Rough figures, taken from calculations and perturbed at random

Within approximate r2SCAN meta-GGA, N migration by the interstitial mechanism in Al (Fm-3m) (fcc) is found to have a migration barrier (in all three dimensions) of 1.24 eV.